Rough figures, taken from calculations and perturbed at random

When the nearest-neighbour configuration of the Ge_Al substitutional defect and the O monovacancy in α-Al2O3 is calculated with approximate HSE06 (remark: Ge_Al–v_O can rearrange into a lower defect), the binding energy (positive if they attract) (between neutral defects) is 2.38 eV.